A machine-learned model estimated all of the following values to approximate the stated functional; they are not calculations or measurements. Some random noise has been added.

In surrogate DFT (r2SCAN), the segregation energy (dopant energy at the best interface site minus that inside the semiconductor) associated with the scandium interstitial at the buried interface of Mo (bcc)-covered Si (001) (remark: an idealized interface) is -2.45 eV.
If surrogate DFT (r2SCAN) is used for an extra gold atom between lattice sites at the Ge (001) face beneath a layer of Zr<sub>2</sub>Ag (remark: an idealized interface), the resulting interface segregation energy (lowest-energy interface site minus semiconductor bulk site) is about -2.86 eV.
Within the surrogate DFT (r2SCAN) approximation, the segregation energy for one tin atom in place of a host Si atom at the interface of Si (111) with an overlayer of Zr<sub>5</sub>Si<sub>3</sub> (remark: an idealized interface) takes the value -0.2 eV.
The predicted solute segregation energy (energy with the dopant at its preferred interface site less that with it in the semiconductor) for the manganese interstitial at the SiGe (110) face beneath a layer of V (bcc) (remark: an idealized interface), using surrogate DFT (r2SCAN), is -2.9 eV.
Surrogate DFT (r2SCAN) | arsenic on a host lattice site sitting between the ScB<sub>12</sub> film and the Si (001) surface (remark: an idealized interface) | energy of segregation (dopant at the optimal interface site minus dopant in the semiconductor) | about -0.86 eV
Surrogate DFT (r2SCAN) segregation energy (dopant energy at the best interface site minus that inside the semiconductor) for arsenic substituting for Ge at the plane of contact between WGe<sub>2</sub> and Ge (111) (remark: an idealized interface): about -1.4 eV.
Method: surrogate DFT (r2SCAN); property: segregation energy (final minus initial energy as the dopant leaves the semiconductor interior for the best interface site); structure: the VN (rock salt)/Si (111) interface with an extra ruthenium atom between lattice sites (remark: an idealized interface); value: -0.4 eV.
For the Co_i defect at the buried interface of ScPd<sub>2</sub>Ga (relaxed from COD 1523491)-covered Ge (001) (remark: an idealized interface), we find the surrogate DFT (r2SCAN) interfacial segregation energy to be -1.6 eV.
For the P_Si substitutional defect at the buried interface of a-AlO<sub>1.29</sub>N<sub>0.14</sub>-covered Si (001) (remark: an idealized interface; a learned potential made the glass), the surrogate DFT (r2SCAN) interfacial segregation energy is -0.48 eV.
The surrogate DFT (r2SCAN) value of the energy of segregation (dopant at the optimal interface site minus dopant in the semiconductor) for sulfur at an interstitial site at an interface site in the ScRu/Si (001) stack (remark: an idealized interface) is -3.0 eV.
Q: What is the surrogate DFT (r2SCAN) segregation energy (negative when the best interface site is more stable than a site inside the semiconductor) for selenium on a host lattice site sitting between the PtGe film and the Si (111) surface (remark: an idealized interface)? A: about -1.40 eV.
Surrogate DFT (r2SCAN) puts the segregation energy (minimum dopant energy over interface sites minus its energy within the semiconductor) for one carbon atom in place of a host Si atom at the interface of Si (111) with an overlayer of PdGa (relaxed from COD 8103055) (remark: an idealized interface) at about 0.27 eV.
Applied to tellurium on the Si sublattice at the interface of SiGe (001) with an overlayer of Ni<sub>3</sub>Si (Cu3Au type) (remark: an idealized interface), surrogate DFT (r2SCAN) gives the bulk-to-interface transfer energy (dopant energy at the best interface site minus that in the semiconductor) as -2.1 eV.
As for substitutional bismuth on the Si site sitting between the Zr<sub>5</sub>Ge<sub>3</sub> film and the Si (110) surface (remark: an idealized interface), the energy of segregation (dopant at the optimal interface site minus dopant in the semiconductor) with surrogate DFT (r2SCAN) comes out at -1.1 eV.
